KTa0.25Sb0.75O3/CaZrO3 on KNbO3(001) by an ML model of a dielectric-dependent hybrid + spin-orbit coupling (remark: this method failed a lab check) => conduction-band offset (second layer minus the first layer) 3.42 eV
intermetallic La5PdBa2 [Pbam, #55] by ML-r²SCAN => bulk modulus B0 20.6 GPa